formula & space group & case & method & remark & (+/0) level relative to the valence band maximum [eV] \\
\hline
BaSnSb$_{2}$S$_{6}$ & R-3 & sulfur vacancy ($\mathrm{V_{S}}$) & ML-DFT-HSE06 & further charges may be stable & 1.04 \\
CdIn$_{2}$GeAs$_{4}$ & I-42m & germanium-on-indium antisite ($\mathrm{Ge_{In}}$) & ML-r²SCAN+rVV10 with HSE06 band edges & further charges may be stable & 0.45 \\
In4As3P & P-43m & S on P's site & ML-r²SCAN+rVV10 with HSE06 band edges & further charges may be stable & 0.66 \\
Sr$_{2}$ZnSnO$_{5}$ & Cmc2$_{1}$ & oxygen vacancy ($\mathrm{V_{O}}$) & ML-r²SCAN with HSE06 band edges & further charges may be stable & 2.66 \\